ML-DFT (r2SCAN) predicts that orthorhombic Sn3Zr (space group Cmcm) has a mean linear thermal expansion at 300 K of 13 ppm/K.
ML-hybrid DFT (HSE06) predicts that orthorhombic Tl2PO3(110) (space group Pbca) (from the bulk band edges) has an ionization energy of 5.8 eV.
ML-DFT (r2SCAN) gives Zr5NSn3 (space group P63/mcm) (remark: without LO-TO splitting) a highest zone-center phonon of 483 cm⁻¹.
ML-r2SCAN with HSE06 band edges predicts that a hydrogen interstitial defect in orthorhombic CdZn3C4N8 (space group C222) (remark: further charges may be stable) has a transition level above valence band (0/-1) of 2.6 eV.
ML-r2SCAN+rVV10 gives a-Al–Sb–Te–Se (54 at.% Al, 10 at.% Sb, 12 at.% Te and 24 at.% Se) (remark: a learned potential made the glass) a density of 4.1 g/cm³.
ML-DFT (r2SCAN) predicts that triclinic Al2Mg3CaNa2S8 (space group P1) has an electronic permittivity of 3.8.
ML-hybrid DFT (HSE06) gives amorphous As55Al34Sc11 oxynitride with 37% N (remark: a learned potential made the glass) an estimated gap with tail states of 3.6 eV.
ML-HSE06 on a learned potential's paths predicts that actinium vacancy migration in orthorhombic MoNb2Ac6O17 (space group C2221) (ion charge: 3, path: the easiest) has a migration barrier of 1.8 eV.